# Output of a DFT surrogate for possibly hypothetical materials

Formula, Space group, Functional, Elastic constant (C33) [GPa]
PbCr4S7, "P21/c, monoclinic", ML-r2SCAN, 103
Cu3V2S8, "P21/c, monoclinic", ML-r2SCAN, 62
C12H10Cl2N2O2, "P3m1, trigonal", ML-r2SCAN+rVV10, 24
Nb4Zn3Ag3PdAu, Cmcm, ML-r2SCAN, 201
Be2Nb2Cu6Te13, "R-3m, rhombohedral", ML-r2SCAN, 57
Gd2TaO5, "Cm, monoclinic", ML-r2SCAN, 222
Ba4Ca2Mg3Zr6Ir5, "Fddd, orthorhombic", ML-r2SCAN, 66
Mg2FeVO6, P1, ML-r2SCAN+U, 258